{"formula": "Cs4Pd(PO4)2", "sg": "P-1", "xc": "ML-r2SCAN", "electron effective mass [m_e]": 13.6}
{"formula": "C6H3Li2N3O7", "sg": "P2_1", "xc": "ML-r²SCAN+rVV10", "electron effective mass [m_e]": 9.5}
{"formula": "HgCd2Se3", "sg": "Fdd2", "xc": "ML-r2SCAN", "electron effective mass [m_e]": 0.061}
{"formula": "Be4MoO7", "sg": "P6_3mc", "xc": "ML-r2SCAN", "electron effective mass [m_e]": 3.1}